K2S6Ta3 (P63/mcm, no. 193)
functional: ML-r²SCAN
bulk modulus: 64 GPa

Cl6Rb2Zr3 (P-1, no. 2)
functional: ML-r2SCAN+rVV10
bulk modulus: 26.1 GPa

B6Be6Fe6Si (Cm, no. 8)
functional: ML-r²SCAN
bulk modulus: 206 GPa

AsCdInTe (R3m, no. 160)
functional: ML-r²SCAN
bulk modulus: 48.0 GPa

UBe2AsPb2Cl9 (Cm)
functional: ML-r2SCAN+rVV10
bulk modulus: 20.9 GPa

Cl2Mo3 (I4/mmm, no. 139)
functional: ML-r²SCAN
bulk modulus: 49.3 GPa

As3Ge3K (Pnma, no. 62)
functional: ML-r2SCAN+rVV10
bulk modulus: 27.5 GPa

AsCeO2Ti (Cmcm, no. 63)
functional: ML-r²SCAN
bulk modulus: 126 GPa

Ag2HgNi2 (Cmmm, no. 65)
functional: ML-r²SCAN
bulk modulus: 117 GPa

Br6CaPb2 (R-3m, no. 166)
functional: ML-r2SCAN+rVV10
bulk modulus: 15.7 GPa

BaMg3S4 (I-42m, no. 121)
functional: ML-r²SCAN
bulk modulus: 50.4 GPa

Ag6BaLiMgTe7Y (P-1, no. 2)
functional: ML-r2SCAN+rVV10
bulk modulus: 43.9 GPa

GaMg4Si7 (P-1, no. 2)
functional: ML-r²SCAN
bulk modulus: 69 GPa

Co2LiNiO4 (Imma, no. 74)
functional: ML-r2SCAN+U
bulk modulus: 170 GPa

CoPdSc2 (P4/mmm, no. 123)
functional: ML-r²SCAN
bulk modulus: 112 GPa

ordered BaTe0.25Se0.75 (I4/mmm, no. 139)
functional: ML-r2SCAN+rVV10
bulk modulus: 38.7 GPa

CaILuO6 (P-31c, no. 163)
functional: ML-r²SCAN
bulk modulus: 98 GPa

Bi4K5LaTe10 (C2/m, no. 12)
functional: ML-r²SCAN
bulk modulus: 26.3 GPa

Al5Sb3Te3 (I212121, no. 24)
functional: ML-r2SCAN+rVV10
bulk modulus: 42.0 GPa

Cu4Ga3Mn4Ni4Zn (Pm, no. 6)
functional: ML-r²SCAN
bulk modulus: 143 GPa

NaLiNpBr6 (P-31c)
functional: ML-r2SCAN+rVV10
bulk modulus: 17.6 GPa

TaGa2Fe2Ge6 (I41md)
functional: ML-r²SCAN
bulk modulus: 115 GPa

Yb2Au2Pb (P4/mbm)
functional: ML-r²SCAN
bulk modulus: 68 GPa

Mn3Ta2Zn3 (Pmmm, no. 47)
functional: ML-r²SCAN
bulk modulus: 123 GPa